# Properties predicted by machine learning for real and hypothetical materials

NaMnO2 (C2/m) (at 300 K) was studied in ML-r2SCAN+U, where its isotopically pure lattice thermal conductivity equals 14.2 W/(m K).

Within ML-DFT-r2SCAN, YDy2Sc2CoN6 (C2221) is found to have a mean lattice thermal conductivity with one isotope of each element at 300 K by the Boltzmann equation in r2SCAN of 7.7 W/(m K).

Within ML-r2SCAN+U, monoclinic ZrLaTlFeO6 (Pc) (at 300 K) is found to have an isotopically pure lattice thermal conductivity of 1.80 W/(m K).

Within ML-DFT-r2SCAN, hexagonal CuInO2 (P-6m2) is found to have a mean lattice thermal conductivity with one isotope of each element at 300 K by the Boltzmann equation in r2SCAN of 28.1 W/(m K).

tetragonal MgIn2TiN4 (I-42m) (at 300 K) was studied in ML-DFT-r2SCAN, where its isotopically pure lattice thermal conductivity equals 47 W/(m K).

Within ML-r2SCAN+rVV10, monoclinic ZnIn3As3Te (Cm) (at 300 K) is found to have an isotopically pure lattice thermal conductivity of 10.0 W/(m K).

Within ML-r2SCAN+U, rhombohedral Mn2TiS6 (R-3m) (at 300 K) is found to have an isotopically pure lattice thermal conductivity of 12.2 W/(m K).

Hg2SO4 (C2/c) (at 300 K) was studied in ML-r2SCAN+rVV10, where its isotopically pure lattice thermal conductivity equals 1.46 W/(m K).

hexagonal La3AgSiS7 (P6_3) (at 300 K) was studied in ML-DFT-r2SCAN, where its isotopically pure lattice thermal conductivity equals 2.31 W/(m K).

monoclinic BaZnB2O5 (C2) (at 300 K) was studied in ML-DFT-r2SCAN, where its isotopically pure lattice thermal conductivity equals 2.55 W/(m K).

Sr4SnZr3O12 (P-1) (at 300 K) was studied in ML-DFT-r2SCAN, where its isotopically pure lattice thermal conductivity equals 3.6 W/(m K).

orthorhombic Sr2BiAlS5 (Cmc2_1) (at 300 K) was studied in ML-DFT-r2SCAN, where its isotopically pure lattice thermal conductivity equals 1.55 W/(m K).